Estimated by a model fitted to DFT

ordered Hf0.5Zr0.5O2 in Pc, Sb replacing Zr neighboring W replacing Hf, an ordered alloy
functional: ML-hybrid DFT (HSE06)
pairing energy for (Sb_Zr-W_Hf)[−5] formed from Sb_Zr[−2] + W_Hf[−3] (energy cost of separating the pair): -0.15 eV

alpha-quartz silica in P3221, Y replacing Si neighboring a H interstitial
functional: ML-hybrid DFT (HSE06)
pairing energy for (Y_Si-H_i)[+1] formed from Y_Si[0] + H_i[+1] (energy cost of separating the pair): 1.35 eV

2H-WSe2 in P63/mmc, Nb on W's site next to interstitial F
functional: ML-predicted hybrid DFT (HSE06)
pairing energy for (Nb_W-F_i)[−2] formed from Nb_W[−1] + F_i[−1] (energy cost of separating the pair): -0.34 eV

rhombohedral lanthanum aluminate, Ca replacing La neighboring Sb replacing La
functional: surrogate hybrid DFT (HSE06)
pairing energy for E_F = E_v + E_g/2 (energy cost of separating the pair): 0.37 eV

2H-tungsten disulfide in P63/mmc, P replacing S neighboring a W vacancy defect
functional: ML-hybrid DFT (HSE06)
pairing energy for (P_S-Vac_W)[0] formed from P_S[0] + Vac_W[0] (energy cost of separating the pair): 1.4 eV

cubic cadmium telluride, F replacing Te neighboring Ge replacing Cd
functional: estimated hybrid DFT (HSE06)
pairing energy for (F_Te-Ge_Cd)[+3] formed from F_Te[+1] + Ge_Cd[+2] (energy cost of separating the pair): -0.28 eV

hexagonal lanthanum oxide, Ga replacing O neighboring N replacing O
functional: ML-predicted hybrid DFT (HSE06)
pairing energy for (Ga_O-N_O)[+6] formed from Ga_O[+5] + N_O[+1] (energy cost of separating the pair): 0.73 eV

monoclinic hafnium oxide, F interstitial neighboring a N interstitial
functional: estimated hybrid DFT (HSE06)
pairing energy for (F_i-N_i)[+3] formed from F_i[0] + N_i[+3] (energy cost of separating the pair): 0.87 eV

4H-silicon carbide, S replacing Si neighboring Sb replacing C
functional: surrogate hybrid DFT (HSE06)
pairing energy for (S_Si-Sb_C)[+2] formed from S_Si[+1] + Sb_C[+1] (energy cost of separating the pair): 0.17 eV

wurtzite zinc oxide in P63mc, P replacing Zn neighboring Ta replacing Zn
functional: ML-estimated hybrid DFT (HSE06)
pairing energy for (P_Zn-Ta_Zn)[+3] formed from P_Zn[+1] + Ta_Zn[+2] (energy cost of separating the pair): -0.54 eV

monoclinic ZrO2 in P21/c, Lu on Zr's site next to Si on Zr's site
functional: ML-hybrid DFT (HSE06)
pairing energy for neutral defects (energy cost of separating the pair): 0.77 eV

alpha-quartz GeO2 in P3121, Nb on Ge's site next to interstitial H
functional: ML-predicted hybrid DFT (HSE06)
pairing energy for n-type limit, E_F = E_c (energy cost of separating the pair): 1.16 eV

IGZO in P2/m, La replacing Zn neighboring an O self-interstitial, an ordered alloy
functional: estimated hybrid DFT (HSE06)
pairing energy for neutral defects (energy cost of separating the pair): 0.6 eV

zinc-blende gallium arsenide in F-43m, Sr replacing Ga neighboring a K interstitial
functional: surrogate hybrid DFT (HSE06)
pairing energy for (Sr_Ga-K_i)[0] formed from Sr_Ga[−1] + K_i[+1] (energy cost of separating the pair): 0.48 eV

zinc-blende Si0.5Ge0.5 in F-43m, Ga replacing Si neighboring vanadium replacing Si, an ordered alloy
functional: surrogate hybrid DFT (HSE06)
pairing energy for E_F = E_v + E_g/2 (energy cost of separating the pair): 0.08 eV

bixbyite indium oxide, Ca replacing In neighboring Ti replacing In
functional: surrogate hybrid DFT (HSE06)
pairing energy for (Ca_In-Ti_In)[0] formed from Ca_In[−1] + Ti_In[+1] (energy cost of separating the pair): 0.57 eV